A fitted model's guesses for materials that may not exist (not calculations).

When Rb₂N₂Cl (C2/m) is calculated with ML-r²SCAN, the bulk elastic modulus is 19 GPa.
We ran ML-GGA-PBEsol on Ga₃In₂As₃ (I4/mcm) and found that its bulk elastic modulus is 57 GPa.
We ran ML-r²SCAN on Pd₂BiCuSc₂Se₇ (Amm2) and found that its bulk elastic modulus is 67 GPa.
We ran ML-r2SCAN+U on MgMoVP₃O₁₂ (Cc) and found that its bulk elastic modulus is 136 GPa.
We ran ML-r²SCAN on Y₄SiTe₃Se (Pmm2) and found that its bulk elastic modulus is 58 GPa.
When Al₃ZnHf₂ (Cmmm) is calculated with ML-r²SCAN, the bulk elastic modulus is 118 GPa.
We ran ML-r2SCAN+rVV10 on Cd2SbI (R-3m) and found that its bulk elastic modulus is 30 GPa.
We ran ML-r²SCAN on CaAlRu2 (Fm-3m) and found that its bulk elastic modulus is 123 GPa.
We ran ML-r2SCAN+rVV10 on Mn₃ZnTe₄ (P4̄3m) and found that its bulk elastic modulus is 43 GPa.
When RhLaSiO (P4/nmm) is calculated with ML-r²SCAN, the bulk elastic modulus is 103 GPa.
When Rh₆Sr₂C (Fm3̄m) is calculated with ML-r²SCAN, the bulk elastic modulus is 151 GPa.
We ran ML-r²SCAN on Na₈Y₃Sr₅O₁₆ (P4/mmm) and found that its bulk elastic modulus is 77 GPa.
When Ga₂CaS₄ (Iba2) is calculated with ML-r2SCAN+rVV10, the bulk elastic modulus is 47 GPa.
We ran ML-r²SCAN on Ga₂RhRuLa (I4̄m2) and found that its bulk elastic modulus is 109 GPa.
When In₂ZrSc (Pmmm) is calculated with ML-r²SCAN, the bulk elastic modulus is 85 GPa.
When RhTiScSe₅ (P1̄) is calculated with ML-r2SCAN+rVV10, the bulk elastic modulus is 48 GPa.